# Learned estimates of DFT results for possibly hypothetical materials (not first-principles results)

* Mg₂NiTe₃PtS₂ in #43: ML-r2SCAN+rVV10 (remark: without LO-TO splitting) maximum zone-center phonon frequency (no LO-TO splitting) 340 cm⁻¹